Task: estimate the ML-HSE06 + spin-orbit coupling result for the junction between In0.1875Al0.5Ga0.3125Sb and InAlSb (43.75% In) on AlAs0.25Sb0.75(001) (remark: this method failed a lab check).
Answer: electron barrier from the first layer into the second -0.04 eV